Sr2SiS4 [Ama2]
functional: ML-r2SCAN+rVV10 shifted to the HSE06 gap
refractive index at long wavelengths: 2.12

Li3BiPbI2Cl6 [P-1]
functional: ML-r2SCAN shifted to the HSE06 gap with spin–orbit coupling
refractive index at long wavelengths: 2.15

K2CaCoF6 [P2/m]
functional: ML-r2SCAN+U shifted to the HSE06 gap
refractive index at long wavelengths: 1.438

Na2Ca2O3 [C2/m]
functional: ML-r2SCAN+rVV10 shifted to the HSE06 gap
refractive index at long wavelengths: 1.71

Li(O2)2 [P4/mbm]
functional: ML-r2SCAN shifted to the HSE06 gap
refractive index at long wavelengths: 2.10

TlFeO(CO3) [P-1]
functional: ML-r2SCAN+U shifted to the HSE06 gap
refractive index at long wavelengths: 2.03

ZnBeSi2N4 [Pc]
functional: ML-r2SCAN+rVV10 shifted to the HSE06 gap
refractive index at long wavelengths: 2.05

CaHgGeSe4 [Ama2]
functional: ML-r2SCAN+rVV10 shifted to the HSE06 gap
refractive index at long wavelengths: 2.70

N8H14O5 [P2_1]
functional: ML-r2SCAN+rVV10 shifted to the HSE06 gap
refractive index at long wavelengths: 1.60

NaInCa2Cl8 [R-3]
functional: ML-r2SCAN+rVV10 shifted to the HSE06 gap
refractive index at long wavelengths: 1.71

Ca3MnBr8 [R-3m]
functional: ML-r2SCAN+U+rVV10 shifted to the HSE06 gap
refractive index at long wavelengths: 1.81

ZrHTeBr [R3m]
functional: ML-r2SCAN+rVV10 shifted to the HSE06 gap
refractive index at long wavelengths: 2.98

Y4MgOS6 [P6_3mc]
functional: ML-r2SCAN shifted to the HSE06 gap
refractive index at long wavelengths: 2.41

C16H18TlO10 [P-1]
functional: ML-r2SCAN+rVV10 shifted to the HSE06 gap
refractive index at long wavelengths: 1.77

Na2SiC [Pmn2_1]
functional: ML-r2SCAN shifted to the HSE06 gap
refractive index at long wavelengths: 2.53

FeF3 [Pnma]
functional: ML-r2SCAN shifted to the HSE06 gap
refractive index at long wavelengths: 1.576